Values estimated by a neural network for real and hypothetical materials:

We ran ML-r2SCAN+rVV10 on NbRhF₈ (space group P2₁/c) and found that its cohesive energy is 4.67 eV/atom.

When C6S2N6O9 (space group P-3) is calculated with ML-r2SCAN+rVV10, the predicted least direct gap with spin-orbit coupling is 2.64 eV.

When NpWO₆H₂ (space group P-1) is calculated with ML-r2SCAN meta-GGA, the distance to the next conduction band of its spin is 0.17 eV.

We ran ML-r2SCAN+rVV10 on Li₃H₂Cl (space group P-3m1) and found that its electron mass (along c) is 0.56 m_e.